- Ra2Cu(OH)6 (space group P2_1/c): ML-r2SCAN (remark: without LO-TO splitting) highest zone-center phonon 3775 cm⁻¹
- GaAsP (P content 12.5%)/AlAsSb (Sb content 25%) (substrate: GaAs(001)): ML-HSE06 + spin-orbit coupling (remark: this method failed a lab check) electron barrier from the first layer into the second -0.05 eV
- Sm2O3/InAlAs2 gate stack: ML-r2SCAN with hybrid band edges (remark: a learned potential made the glass; this method failed a lab check; 4f levels left out) electron barrier 1.43 eV
- PtSn on CdS(0001): ML-r2SCAN interface energy 0.87 J/m²
- Ca0.5Pb0.5HfO3/PbTiO3 (substrate: KTa0.25Nb0.75O3(001)): an ML model of a dielectric-dependent hybrid + spin-orbit coupling (remark: this method failed a lab check) electron barrier from the first layer into the second -1.94 eV
- YFe2Si2(102) surface (space group I4/mmm): ML-r2SCAN work function 3.73 eV
- amorphous Si97Ti3 oxide: ML-r2SCAN+rVV10 (remark: a learned potential made the glass) Young's modulus 66 GPa
- LaGaO3/Ca0.5Pb0.5Hf0.25Ge0.75O3 (substrate: Sr0.5Pb0.5Zr0.25Sn0.75O3(001)): an ML model of a dielectric-dependent hybrid + spin-orbit coupling (remark: this method failed a lab check) electron barrier from the first layer into the second -1.12 eV
- Zn2Pd2H (space group Cmce), (010) surface: ML-r2SCAN work function 4.51 eV
- Al2O3–Mg3Al interface: ML-r2SCAN (remark: a learned potential made the glass; this method failed a lab check) effective work function 3.39 eV
- LaPtSi3 (space group I4mm): ML-r2SCAN bulk modulus 124 GPa
- SmInO3 (space group Pnma), Sr on Sm's site: an ML model of the study of a defect (r2SCAN, against HSE06's band edges, with one trapped carrier's self-interaction removed) (remark: further charges may be stable) defect's formation energy in mid-gap, under the growth that favours it 0.29 eV
- Al2O3–Au3Al interface: ML-r2SCAN (remark: a learned potential made the glass) unrelaxed work of separation 1.22 J/m²
- MnGaV2O8 (space group R3m), Po on Mn's site: ML-HSE06 (remark: further charges may be stable) transition level above valence band (+1/0) 1.57 eV
- NaLa(CN2)2(211) surface (space group I422): ML-r2SCAN surface energy 0.65 J/m²
- Tl3Ta2Se4 (space group R-3m), (01-15) surface: ML-r2SCAN+rVV10 work function 3.88 eV